At the ML-r2SCAN+rVV10 with HSE06 band edges level, a Ni3Sn4(20-1) (C2/m)/TiS2(0001) (P-3m1) Schottky contact (remark: this method failed a lab check) shows an electron barrier of 0.26 eV.
According to ML-r2SCAN+rVV10, the (10-11) RbNa7V8Br48 surface (space group No. 144) has an ionization energy of 6.87 eV.
At the ML-BEEF-vdW, on RPBE's structures level, the (112) VGaAu2 surface (space group No. 139) shows an adsorption energy of H by BEEF-vdW of 0.03 eV.
According to ML-r2SCAN+U, Cs2BaU2O7 (space group No. 139) has an electron effective mass of 4.4 electron masses.
At the ML-r2SCAN and r2SCAN+rVV10 level, KTaI6 (space group No. 1) shows an electronic permittivity of 6.00.
At the ML-r2SCAN+rVV10 level, Pt3Sn(111) on WSi-terminated W5Si3(110) (remark: this method failed a lab check) shows a work of separation of 4.21 J/m².
At the ML-r2SCAN level, AgLu5Te8 (space group F-43m) (at 300 K) shows an isotopically pure lattice thermal conductivity of 1.60 W/(m K).
At the ML-r2SCAN+rVV10 with HSE06 band edges level, Ca(001) on Ta2O5(100) (B-type pentoxide structure) shows an electron barrier of 0.41 eV.
At the ML-r2SCAN and r2SCAN+rVV10 level, Pd(N2)F2 (space group No. 2) shows a static dielectric constant of 4.49.
At the ML-r2SCAN level, a RePt/a-ZrO2 stack (remark: a learned potential made the glass; this method failed a lab check) shows an effective work function of 4.65 eV.
According to ML-r2SCAN+rVV10, a-Ge27Nb63P10 (remark: a learned potential made the glass) has a formation energy of -0.42 eV/atom.
At the ML-HSE06 level, an O atom occupying a N lattice site (ON) in Ca3BiN (space group No. 221) (remark: further charges may be stable) shows a transition level above valence band (+1/0) of 1.05 eV.